# Learned estimates of DFT results for real and hypothetical materials (not calculations)

We ran ML-r²SCAN+rVV10 on AgGaGe2Se6 [Cc] and found that its predicted smallest direct gap including spin–orbit coupling (SOC) is 1.53 eV.